compound & space group & case & theory & remark & E$_{vac}$ − E$_{VBM}$ [eV] \\
\hline
GdMoO4Cl & C2/m & (100) surface, from the bulk band edges & ML-DFT-HSE06 & - & 9.4 \\
hexagonal Er(SH)$_{3}$ & P6$_{3}$/m & (10$\bar{1}$0) surface plane, from the bulk band edges & ML-DFT-r2SCAN & 4f levels left out & 5.6 \\
Er2WO6 & P2/c & (100) surface, from the bulk band edges & ML-DFT-r2SCAN & 4f levels left out & 6.9 \\
trigonal BaCd$_{2}$Sb$_{2}$ & P$\bar{3}$m1 & (10$\bar{1}$0) surface plane, from the bulk band edges & ML-r2SCAN+rVV10 & - & 3.0 \\
monoclinic Co$_{2}$Ge$_{2}$O$_{7}$ & C2/c & (11$\bar{1}$) surface plane, from the bulk band edges & ML-DFT-r2SCAN & - & 7.6 \\
monoclinic SOCl$_{2}$ & P2$_{1}$/c & (100) surface plane, from the bulk band edges & ML-DFT-HSE06 & - & 8.0 \\
Au2B2Se3S & C2 & (10-1) surface, from the bulk band edges & ML-DFT-HSE06 & - & 5.7 \\
orthorhombic Sr$_{2}$MnFeO$_{5}$ & Pnma & (001) surface plane, from the bulk band edges & ML-r2SCAN+U & - & 5.2 \\
monoclinic CuMoO$_{4}$ & P2/c & (001) surface plane, from the bulk band edges & ML-DFT-r2SCAN & - & 7.4 \\
orthorhombic SnHfF$_{6}$ & Pcca & (111) surface plane, from the bulk band edges & ML-DFT-r2SCAN & - & 7.5 \\
rhombohedral Ga$_{2}$AsP & R3m & (10$\bar{1}$1) surface plane, from the bulk band edges & ML-DFT-r2SCAN & - & 4.9 \\
FeMoO₄(100) surface & P2₁/c & from the bulk band edges & ML-DFT-HSE06 & - & 6.7 \\
monoclinic FeS & C2/c & (11$\bar{1}$) surface plane, from the bulk band edges & ML-r2SCAN+U & - & 5.4 \\
BaLaAuSeS2 & Cmcm & (011) surface, from the bulk band edges & ML-DFT-HSE06 & - & 5.9 \\
triclinic YZn$_{3}$CdMoS$_{7}$ & P$\bar{1}$ & ($\bar{1}$12) surface plane, from the bulk band edges & ML-DFT-HSE06 & - & 5.7 \\
monoclinic NaDy(CO$_{3}$)$_{2}$ & C2/c & (001) surface plane, from the bulk band edges & ML-DFT-HSE06 & 4f levels left out & 8.1 \\